A fitted model's guesses for known or invented materials.

AlYO$_{x}$ glass (Al:Y = 67:33)
functional: ML-HSE06
remark: a learned potential made the glass
predicted electronic band gap taking tail states into account: 5.23 eV

Si (001) covered by Ni$_{2}$Ga$_{3}$
functional: ML-r2SCAN with HSE06 band edges
remark: this method failed a lab check
n-type SBH: 0.54 eV

orthorhombic Cu$_{3}$O$_{6}$Pd$_{2}$Pt in Pmna, No. 53
functional: ML-r2SCANh
formation energy: -0.73 eV/atom

cubic CuV in P2$_{1}$3, No. 198, vanadium–copper anti-site defect pair, charge: 0
functional: ML-r2SCAN
defect formation energy E$_{form}$ of a closely spaced antisite pair: 1.05 eV

Ti in Pt at 550 K
functional: ML-r2SCAN
segregation free energy at grain boundaries (ΔF$_{seg}$): 0.01 eV

BaCaLaFeO6 in P222
functional: ML-r2SCAN
predicted band gap: 1.31 eV

monoclinic CaHf$_{2}$MnSe$_{6}$ in C2/m, No. 12, Hf vacancy (V$_\text{Hf}$), at the defect's most favorable μ limit
functional: ML-r2SCAN+rVV10 with HSE06 band edges
remark: further charges may be stable
energy of defect formation with the Fermi level at the gap centre: 1.51 eV

P6$_{3}$mc CdBr$_{2}$ (0001) [4H polytype]/R3m InSe (0001)
functional: ML-r2SCAN+rVV10 with HSE06 band edges
valence band offset (film relative to the substrate): -2.21 eV